Machine-learning estimates, not calculations

According to ML-predicted r2SCAN+rVV10, ErAs (100) (Fm3̄m) on Si₃Ge (110) (P4̄m2) [diamond structure (100)] (remark: this method failed a lab check: work of separation) has a work of separation of 1.34 J/m2.

At the ML-predicted r2SCAN+rVV10 level, CoSn (0001) (P6/mmm) on PtTe (0001) (R3̄m) shows a work of separation of 1.55 J/m2.

According to ML-predicted r2SCAN+rVV10, P63/mmc C(0001) on R-3m RbLuO2(0001) (remark: this method failed a lab check: work of separation) has a work of separation of 0.28 J/m2.

At the ML-predicted r2SCAN+rVV10 level, Cmcm Zr3AlN(001) on Cmcm YSi(001) shows a work of separation of 2.13 J/m2.